A fitted model's guesses for possibly hypothetical materials (not simulated directly)

[an ML model of a learned potential] a-Si28.8Mg6.8O64.4: mass per unit volume = 2.29 g/cc
[an ML model of a learned potential] a-GeSiAsTeSe (atomic ratio Ge:Si:As:Te:Se = 22:21:11:40:6): mass per unit volume = 4.59 g/cc
[an ML model of a learned potential] a-Si18.3Al14.2Mg4.9O62.7: mass per unit volume = 2.50 g/cc
[an ML model of a learned potential] a-GeSbTe (atomic ratio Ge:Sb:Te = 30:17:53): mass per unit volume = 5.73 g/cc
[an ML model of a learned potential] a-Ge–Al–Mg–O–N (16.8 at.% Ge, 13.8 at.% Al, 12.5 at.% Mg, 37.6 at.% O and 19.4 at.% N): mass per unit volume = 3.42 g/cc
[an ML model of a learned potential] a-Mg–Si–La–O–N (21.6 at.% Mg, 15.9 at.% Si, 6.6 at.% La, 41.4 at.% O and 14.5 at.% N): mass per unit volume = 3.61 g/cc
[an ML model of a learned potential] a-Al25Sc13.1Si1.6O60.3: mass per unit volume = 3.23 g/cc
[an ML model of a learned potential] a-TeSe (atomic ratio Te:Se = 86:14): mass per unit volume = 5.70 g/cc
[an ML model of a learned potential] a-La17.4Si11Al9.5O62.2: mass per unit volume = 4.54 g/cc
[an ML model of a learned potential] amorphous As90Y10 oxide: mass per unit volume = 3.68 g/cc
[an ML model of a learned potential] amorphous Ge19Te50Si31: mass per unit volume = 4.41 g/cc
[an ML model of a learned potential] a-GeSeS (atomic ratio Ge:Se:S = 8:19:73): mass per unit volume = 2.50 g/cc
[an ML model of a learned potential] amorphous Si15Ga9S76: mass per unit volume = 2.00 g/cc
[an ML model of a learned potential] a-GaAsTe (atomic ratio Ga:As:Te = 3:21:76): mass per unit volume = 5.60 g/cc
[an ML model of a learned potential] a-SiAsS (atomic ratio Si:As:S = 12:35:53): mass per unit volume = 2.65 g/cc
[an ML model of a learned potential] a-GePS (atomic ratio Ge:P:S = 28:20:52): mass per unit volume = 2.87 g/cc
[an ML model of a learned potential] a-La20.6Sc16.6Si2.4O60.5: mass per unit volume = 5.10 g/cc
[an ML model of a learned potential] amorphous Al53Si31Ti16 oxide: mass per unit volume = 2.77 g/cc
[an ML model of a learned potential] a-Ti–Si–O–N (21.3 at.% Ti, 15.5 at.% Si, 42.3 at.% O and 20.9 at.% N): mass per unit volume = 3.60 g/cc
[an ML model of a learned potential] a-GaGeSeS (atomic ratio Ga:Ge:Se:S = 14:25:47:14): mass per unit volume = 4.24 g/cc
[an ML model of a learned potential] a-GaGeTe (atomic ratio Ga:Ge:Te = 11:33:56): mass per unit volume = 5.32 g/cc
[an ML model of a learned potential] a-GeSbTeSe (atomic ratio Ge:Sb:Te:Se = 27:9:12:52): mass per unit volume = 4.61 g/cc
[an ML model of a learned potential] a-AsSbTeS (atomic ratio As:Sb:Te:S = 16:42:19:23): mass per unit volume = 5.23 g/cc
[an ML model of a learned potential] amorphous Si41Y35Al24 oxide: mass per unit volume = 3.51 g/cc
[an ML model of a learned potential] amorphous Sb59Al41 oxynitride with 30% N: mass per unit volume = 4.58 g/cc
[an ML model of a learned potential] amorphous Si66Pt19La11Al4 oxide: mass per unit volume = 3.20 g/cc
[an ML model of a learned potential] a-Si–Sc–O–N (30.2 at.% Si, 4.9 at.% Sc, 59 at.% O and 5.8 at.% N): mass per unit volume = 2.44 g/cc
[an ML model of a learned potential] a-GeAsTe (atomic ratio Ge:As:Te = 42:13:45): mass per unit volume = 5.28 g/cc
[an ML model of a learned potential] a-Ge–Y–O–N (23.8 at.% Ge, 14 at.% Y, 49.1 at.% O and 13.1 at.% N): mass per unit volume = 4.48 g/cc
[an ML model of a learned potential] amorphous Sb84Al16 oxide: mass per unit volume = 4.25 g/cc
[an ML model of a learned potential] a-Te–La–Mg–O–N (30.3 at.% Te, 3.5 at.% La, 1.4 at.% Mg, 59.6 at.% O and 5.2 at.% N): mass per unit volume = 4.82 g/cc
[an ML model of a learned potential] amorphous Si48Sr26Mg18La8 oxide: mass per unit volume = 3.48 g/cc